Properties predicted by machine learning (not first-principles results):

Formula, Space group, Method, Hole mass parallel to the c-axis [m_0]
Rb2PbCd2S4, C2/m, ML-r²SCAN+rVV10, 1.7
Na5Li5Ca2F14, Pnma, ML-r2SCAN meta-GGA, 13
Dy2H4S, R-3m, ML-r2SCAN meta-GGA, 1.6
La6Nb6Ge9N28, P-3m1, ML-r2SCAN meta-GGA, 3
RbMgAs, P4/nmm, ML-r2SCAN meta-GGA, 8
SrIn2SiSe6, P4/ncc, ML-r²SCAN+rVV10, 1.5
Ca2La2Mn4O11, Cmmm, ML-r²SCAN+U, 1.1
CsBiCdCl6, P312, ML-r²SCAN+rVV10, 25
K3Sc3ZrSe8, R-3m, ML-r²SCAN+rVV10, 9
LiCrMgF6, P42nm, ML-r2SCAN meta-GGA, 29
KAu(IO3)4, P-1, ML-r2SCAN meta-GGA, 6
La2MgAl2O7, P-421m, ML-r2SCAN meta-GGA, 5